Estimated by a model fitted to DFT

surrogate r2SCAN+rVV10 gives P6$_{3}$/mmc Zr$_{2}$N$_{2}$S(0001) covered by Cmcm BaPd(010) (remark: this method failed a lab check: work of separation) a work of separation of 0.94 J m⁻².

surrogate r2SCAN+rVV10 gives P6$_{3}$/mmc LiNbO$_{2}$(0001) covered by Fd$\bar{3}$m ScNi$_{2}$(100) (remark: this method failed a lab check: work of separation) a work of separation of 1.87 J m⁻².

surrogate r2SCAN+rVV10 predicts that I4/mmm SrGa4(101) on P-3m1 Ti2O(10-10) has a work of separation of 3.36 J m⁻².

surrogate r2SCAN+rVV10 gives P6/mmm YbSi$_{2}$(10$\bar{1}$1) covered by P4/mmm TaRu(110) a work of separation of 3.31 J m⁻².